ML estimates for real and hypothetical materials (not calculations).

Calculations on benitoite-type BaSnSi3O9 with ML-r2SCANh yield a static relative permittivity of 7.
Calculations on triclinic La$_{2}$ZrO$_{4}$(CN$_{2}$) (P$\bar{1}$) with ML-r²SCAN yield a static relative permittivity of 18.
Calculations on trigonal Ca$_{3}$Bi$_{2}$B$_{2}$O$_{11}$ (P31c) with ML-r²SCAN yield a static relative permittivity of 12.
With ML-r²SCAN, we obtain for hexagonal La$_{3}$BeAlS$_{7}$ (P6$_{3}$) a static relative permittivity of 16.
Calculations on BeSe (P63mc) with ML-r²SCAN yield a static relative permittivity of 7.
With ML-r2SCAN+U, with HSE06's ε∞, we obtain for CaFe2O4-type BaLa$_{2}$O$_{4}$ a static relative permittivity of 29.
With ML-r2SCAN and HSE06, we obtain for triclinic Dy$_{2}$Cu(SeO$_{4}$)$_{2}$(TeO$_{3}$)$_{2}$ (P$\bar{1}$) a static relative permittivity of 9.
With ML-r²SCAN, we obtain for monoclinic BaHf$_{2}$TeMoO$_{10}$ (P2$_{1}$) a static relative permittivity of 19.